Calculated results with some random noise added

Calculations on Mg on Ga's site next to Si on As's site in zinc-blende GaAs (F-43m) with approximate HSE06 hybrid DFT yield a pair binding energy (neutral defects, energy cost of separating the pair) of 0.25 eV. With approximate HSE06 hybrid DFT, we obtain for a defect pair of a silicon dopant on an aluminum site and a calcium dopant on a lanthanum site in rhombohedral lanthanum aluminium oxide a pair binding energy (Fermi level at the conduction band minimum, energy cost of separating the pair) of 0.44 eV. Calculations on a defect pair of an interstitial copper atom and germanium at a substitutional site in elemental silicon with approximate HSE06 hybrid DFT yield a pair binding energy (neutral defects, energy cost of separating the pair) of 0.25 eV. Calculations on a defect pair of a zirconium dopant on an aluminum site and a lanthanum dopant on an aluminum site in alpha-aluminum(III) oxide with approximate HSE06 hybrid DFT yield a pair binding energy ((La_Al–Zr_Al)²⁺ formed from La_Al⁺ + Zr_Al⁺, energy cost of separating the pair) of -0.04 eV. With approximate HSE06 hybrid DFT, we obtain for N on O's site next to a vacancy of Zn in wurtzite ZnO (P63mc) (remark: N_O–v_Zn can rearrange into a lower defect) a pair binding energy (Fermi level in the middle of the gap, energy cost of separating the pair) of 2.27 eV. Calculations on a defect pair of a titanium dopant on a gallium site and a chlorine dopant on an oxygen site in β-gallium sesquioxide (C2/m) with approximate HSE06 hybrid DFT yield a pair binding energy (neutral defects, energy cost of separating the pair) of -0.09 eV. With approximate HSE06 hybrid DFT, we obtain for a defect pair of an interstitial hydrogen atom and a nitrogen dopant on an oxygen site in anatase titanium(IV) oxide (remark: the host may rearrange around N_O–H_i(+8); N_O–H_i(+8) may not be converged; the host may rearrange around N_O(+7); N_O(+7) may not be converged) a pair binding energy ((N_O–H_i)⁸⁺ formed from N_O⁷⁺ + H_i⁺, energy cost of separating the pair) of -0.52 eV. Calculations on a defect pair of a phosphorus dopant on a nitrogen site and an iron dopant on a gallium site in gallium mononitride with approximate HSE06 hybrid DFT yield a pair binding energy ((Fe_Ga–P_N)⁻ formed from Fe_Ga⁻ + P_N⁰, energy cost of separating the pair) of 0.62 eV. With approximate HSE06 hybrid DFT, we obtain for a defect pair of the oxygen vacancy and a chlorine dopant on an oxygen site in monoclinic zirconium(IV) oxide a pair binding energy ((Cl_O–V_O)⁻ formed from Cl_O⁰ + V_O⁻, energy cost of separating the pair) of 0.46 eV. With approximate HSE06 hybrid DFT, we obtain for C on O's site next to C on Si's site in α-quartz SiO2 (P3221) a pair binding energy (neutral defects, energy cost of separating the pair) of 2.24 eV. Calculations on Re on W's site next to a vacancy of W in 2H-WSe2 (P63/mmc) with approximate HSE06 hybrid DFT (remark: the donor level of Re_W is probably too deep) yield a pair binding energy ((Re_W–V_W)⁰ formed from Re_W⁺ + V_W⁻, energy cost of separating the pair) of 0.63 eV. Calculations on a vacancy of O next to interstitial H in bixbyite In2O3 (Ia-3) with approximate HSE06 hybrid DFT (remark: the atom fills the vacancy) yield a pair binding energy ((V_O–H_i)⁺ formed from V_O⁺ + H_i⁺ + e⁻, energy cost of separating the pair) of 0.31 eV. With approximate HSE06 hybrid DFT, we obtain for a defect pair of a silicon dopant on an yttrium site and a hafnium dopant on an yttrium site in C-type yttrium sesquioxide a pair binding energy (Fermi level in the middle of the gap, energy cost of separating the pair) of -0.06 eV. Calculations on O on C's site next to S on C's site in 4H-SiC (P63mc) with approximate HSE06 hybrid DFT (remark: O_C–S_C(+4) may not be converged) yield a pair binding energy ((O_C–S_C)⁴⁺ formed from O_C²⁺ + S_C²⁺, energy cost of separating the pair) of -2.12 eV. Calculations on a defect pair of a nitrogen dopant on an oxygen site and a gallium dopant on a magnesium site in magnesium monoxide with approximate HSE06 hybrid DFT yield a pair binding energy ((Ga_Mg–N_O)⁰ formed from Ga_Mg⁺ + N_O⁻, energy cost of separating the pair) of 0.83 eV. Calculations on a defect pair of a tantalum dopant on a hafnium site and a lanthanum dopant on a hafnium site in ordered Hf0.5Zr0.5O2 (Pc) (an ordered alloy) with approximate HSE06 hybrid DFT yield a pair binding energy ((La_Hf–Ta_Hf)⁺ formed from La_Hf⁰ + Ta_Hf⁺, energy cost of separating the pair) of 0.17 eV. With approximate HSE06 hybrid DFT, we obtain for a defect pair of a nitrogen dopant on an oxygen site and a fluorine dopant on an oxygen site in indium gallium zinc oxide (P2/m) (an ordered alloy) a pair binding energy ((F_O–N_O)⁺ formed from F_O⁺ + N_O⁰, energy cost of separating the pair) of -0.07 eV. With approximate HSE06 hybrid DFT, we obtain for a defect pair of an oxygen dopant on a phosphorus site and a magnesium dopant on a gallium site in gallium monophosphide a pair binding energy ((Mg_Ga–O_P)⁰ formed from Mg_Ga⁻ + O_P⁺, energy cost of separating the pair) of 1.51 eV. With approximate HSE06 hybrid DFT, we obtain for a defect pair of a magnesium dopant on a silicon site and a boron dopant on a silicon site in beta-trisilicon tetranitride (P6_3/m) a pair binding energy (Fermi level in the middle of the gap, energy cost of separating the pair) of -0.79 eV. Calculations on a defect pair of the sulfur vacancy and a chlorine dopant on a sulfur site in tungstenite (tungsten(IV) sulfide) (P6_3/mmc) with approximate HSE06 hybrid DFT yield a pair binding energy ((Cl_S–V_S)⁻ formed from Cl_S⁰ + V_S⁻, energy cost of separating the pair) of 0.7 eV. Calculations on a defect pair of a silicon dopant on a boron site and a sulfur dopant on a nitrogen site in boron nitride (F-43m) with approximate HSE06 hybrid DFT yield a pair binding energy ((S_N–Si_B)²⁺ formed from S_N⁺ + Si_B⁺, energy cost of separating the pair) of -2.53 eV. With approximate HSE06 hybrid DFT, we obtain for a defect pair of silicon on the hafnium site and a boron dopant on a silicon site in hafnium(IV) silicate (I4_1/amd) a pair binding energy (neutral defects, energy cost of separating the pair) of 0.93 eV. With approximate HSE06 hybrid DFT, we obtain for a defect pair of an interstitial hydrogen atom and an oxygen dopant on a fluorine site in calcium difluoride (Fm-3m) (remark: the host may rearrange around O_F(+2)) a pair binding energy (Fermi level at the host's own trapped hole's level, energy cost of separating the pair) of -0.87 eV. Calculations on a defect pair of a titanium dopant on a hafnium site and a fluorine dopant on an oxygen site in ferroelectric orthorhombic hafnium(IV) oxide with approximate HSE06 hybrid DFT yield a pair binding energy ((F_O–Ti_Hf)²⁺ formed from F_O⁺ + Ti_Hf⁺, energy cost of separating the pair) of -0.32 eV. Calculations on a defect pair of an interstitial fluorine atom and antimony at a substitutional site in germanium with approximate HSE06 hybrid DFT yield a pair binding energy (Fermi level at the valence band maximum, energy cost of separating the pair) of 0.36 eV. Calculations on a defect pair of a boron dopant on a silicon site and a boron dopant on a silicon site in zinc-blende Si0.5Ge0.5 (an ordered alloy) with approximate HSE06 hybrid DFT (remark: B_Si–B_Si(-2) can rearrange into a lower defect; B_Si(-1) can rearrange into a lower defect) yield a pair binding energy ((B_Si–B_Si)²⁻ formed from B_Si⁻ + B_Si⁻, energy cost of separating the pair) of -0.08 eV. With approximate HSE06 hybrid DFT, we obtain for a defect pair of an interstitial hydrogen atom and an aluminum dopant on a scandium site in bixbyite scandium sesquioxide a pair binding energy ((Al_Sc–H_i)⁺ formed from Al_Sc⁰ + H_i⁺, energy cost of separating the pair) of 0.1 eV.